# Learned estimates of DFT results for known or invented materials (not first-principles results)

compound & symmetry & theory & compression modulus [GPa] \\
\hline
AlIn3Pd3RhAu & Cm & ML-r2SCAN+rVV10 & 143 \\
ordered Ba$_{1.5}$Ca$_{0.5}$Au & C2/m & ML-r2SCAN & 15.6 \\